Values estimated by a neural network (not calculations).

compound	symmetry	theory	remark	result
Cu<sub>2</sub>Dy<sub>3</sub>Ni	Cmmm, #65	ML-r2SCAN	4f moments left out	DOS spin polarization at E<sub>F</sub> -1 %
Cu<sub>23</sub>HfMo<sub>8</sub>	Fm-3m, #225	ML-r2SCAN	-	density of states at the Fermi level 0.50 per eV per atom
CaNi<sub>2</sub>O<sub>24</sub>V<sub>18</sub>	R-3, #148	ML-r2SCAN	-	R at λ = 633 nm 26 %
Cd2HfNbN4	P2/m	ML-r2SCAN	-	v<sub>F</sub>,rms 5.9 ×10⁵ m/s